Every entry in this file is a machine-learned estimate of what the listed functional would return, not a calculated or measured result. Some random noise has been added.

We report the ML-HSE06 neutral-pair binding energy (positive when the pair is more stable than its separate neutral parts) for the first-neighbour pair formed by an extra Hf atom between lattice sites and the P-on-Si substitution in Si as 0.3 eV.
For Zn occupying one Si site at the buried interface of Hf3Si2-covered Si(111) (remark: an idealized interface), the ML-r2SCAN dopant segregation energy is -1.9 eV.
The trap binding energy (last interstitial only, all species neutral, positive if trapped) for the defect in Ge made by adding an extra W atom between lattice sites to a dopant-vacancy complex of composition TeV, according to ML-HSE06, is about 2.7 eV.
In the case of the Bi(0001)/PtSi(111) (MnP structure) stack with H at a coverage of 1.43 ML between the layers (remark: not checked against measurements), the relaxed separation energy per unit area from ML-r2SCAN is about 0.1 J/m2.
